# Estimates from a network trained on simulations for materials that may not exist

[ML-r2SCAN meta-GGA] Mg3Pt12In [P4/mmm]: intrinsic resistivity at 300 K = 20 μΩ-cm